Estimated by a model fitted to DFT

{"formula": "anatase TiO2", "sg": "I41/amd", "case": "Be_Ti substitution next to silicon substituting for oxygen", "xc": "ML-HSE06", "remark": "shallow levels aren't counted", "transition level above valence band (-3/-4) [eV]": 3.63}
{"formula": "4H-SiC", "case": "nearest-neighbour configuration of the Ge-on-Si substitution and the H interstitial", "xc": "ML-HSE06", "remark": "shallow levels aren't counted", "position of the +1/-1 level above the VBM [eV]": 1.85}
{"formula": "Si2N2O", "sg": "Cmc21", "case": "Be on Si's site next to O on N's site", "xc": "surrogate HSE06", "remark": "shallow levels aren't counted", "ε(-1/-3) referenced to the valence band edge [eV]": 6.57}
{"formula": "bulk 2H-MoS2", "case": "carbon atom occupying a sulfur site next to a magnesium atom occupying a molybdenum site", "xc": "estimated HSE06", "remark": "shallow levels aren't counted", "ε(0/-1) above the valence band maximum [eV]": 0.67}
{"formula": "β-Ga2O3", "sg": "C2/m", "case": "C_O substitution next to substitutional iron on the gallium sublattice", "xc": "ML-HSE06", "remark": "shallow levels aren't counted", "+5/+4 ionization level above the VBM [eV]": 0.83}
{"formula": "polar orthorhombic HfO2", "case": "Ti at a site normally held by Hf directly beside Cd occupying one Hf site", "xc": "ML-HSE06", "remark": "shallow levels aren't counted", "-3/-4 thermodynamic level (from VBM) [eV]": 5.52}
{"formula": "wurtzite AlN", "case": "Fe_Al-Ga_Al pair", "xc": "ML-HSE06", "remark": "shallow levels aren't counted", "0/-1 thermodynamic level (from VBM) [eV]": 3.39}
{"formula": "InGaZnO4", "sg": "P2/m", "case": "Li on In's site next to Sr on Ga's site, an ordered alloy", "xc": "estimated HSE06", "remark": "shallow levels aren't counted", "-1/-2 charge-state transition energy above the VBM [eV]": 1.36}
{"formula": "wurtzite GaN", "sg": "P63mc", "case": "complex of a Cl_i interstitial and a Li interstitial", "xc": "ML-predicted HSE06", "remark": "shallow levels aren't counted", "E(+2/+1) − E_VBM [eV]": 1.92}
{"formula": "HfZrO4", "sg": "Pc", "case": "single Zr vacancy with a single Sc atom replacing Hf as its nearest neighbour, an ordered alloy", "xc": "estimated HSE06", "remark": "shallow levels aren't counted", "transition level for -1/-2 relative to the VBM [eV]": 1.82}
{"formula": "HfSiO4", "sg": "I41/amd", "case": "Sc replacing a Hf atom beside Mg at a Hf site", "xc": "ML-predicted HSE06", "remark": "shallow levels aren't counted", "+1/0 thermodynamic level (from VBM) [eV]": 0.22}
{"formula": "monoclinic ZrO2", "sg": "P21/c", "case": "Si occupying one O site and a single W atom replacing Zr on neighbouring sites", "xc": "ML-estimated HSE06", "remark": "shallow levels aren't counted", "energy of the +8/+6 transition above the valence band top [eV]": 1.8}
{"formula": "diamond cubic Si", "case": "Cu in place of one Si atom next to a Cl atom at an interstitial site", "xc": "ML-predicted HSE06", "remark": "shallow levels aren't counted", "E(+1/0) − E_VBM [eV]": 0.15}
{"formula": "CaF2", "sg": "Fm-3m", "case": "boron replacing a calcium atom next to oxygen at a fluorine site", "xc": "surrogate HSE06", "remark": "shallow levels aren't counted", "0/-2 ionization level above the VBM [eV]": 8.26}
{"formula": "cubic diamond (C)", "case": "interstitial Co with Si substituting for C as its nearest neighbour", "xc": "ML-predicted HSE06", "remark": "shallow levels aren't counted", "+1/0 level, VBM-referenced [eV]": 3.83}
{"formula": "rock-salt MgO", "case": "complex of the Be_i defect and a single Al atom replacing Mg at nearest-neighbour separation", "xc": "ML-predicted HSE06", "remark": "shallow levels aren't counted", "ε(+3/+1) above the valence band maximum [eV]": 4.83}